Approximate values from a learned model for materials that may not exist (not first-principles results):

| Compound | Method | γ_int [J/m^2] |
|---|---|---|
| Pt2Sn3 on AlGaN2(000-1) | ML-r²SCAN | 2.0 |
| CuAl2/β-Ga2O3(-201) metal-semiconductor junction | ML-r²SCAN | -3.3 |
| MoNi3/ZnS(110) metal-semiconductor junction | ML-r²SCAN | 1.4 |
| Sn on O-terminated diamond(111) | ML-r²SCAN | -2.4 |